Surrogate-model predictions

Formula; Functional; Remark; Result
film of hexagonal Lu(0001) on tetragonal Y₂BiO₂(101); ML-estimated r2SCAN+rVV10; -; work per unit area to separate the interface into two free surfaces 2.33 J/m^2
film of cubic Mo(111) on rhombohedral Y₂C(0001); ML-estimated r2SCAN+rVV10; -; work per unit area to separate the interface into two free surfaces 2.67 J/m^2
film of rhombohedral RbPrSe₂(0001) on SiC(110) [F4̄3m]; ML-estimated r2SCAN+rVV10; -; work per unit area to separate the interface into two free surfaces 0.44 J/m^2
film of rhombohedral NdAlO₃(101̄1) on rhombohedral Al₂O₃(011̄2); ML-estimated r2SCAN+rVV10; -; work per unit area to separate the interface into two free surfaces 1.77 J/m^2
P6222 NbSi2(0001) on Fm-3m Pb(100); ML-estimated r2SCAN+rVV10; -; work per unit area to separate the interface into two free surfaces 1.59 J/m^2
film of cubic LiI(111) on SnSe(010) [Cmcm]; ML-estimated r2SCAN+rVV10; -; work per unit area to separate the interface into two free surfaces 0.34 J/m^2
Al(111) on anti-anatase-type Mo₂N(001); ML-estimated r2SCAN+rVV10; this method has passed no lab check, and failed one on pairs that react; reversible work per unit area to separate the interface into two free surfaces 2.92 J/m^2
film of cubic ScPd₃(100) on hexagonal SrP(101̄0); ML-estimated r2SCAN+rVV10; this method failed a lab check: work of separation; work per unit area to separate the interface into two free surfaces 2.18 J/m^2